Q: What does ML-r2SCAN give for the Si_Mg + Mg_Si antisite pair in hexagonal calcium magnesium silicide (space group #186) (charge: 0)?
A: The close anti-site pair energy is 2.5 eV.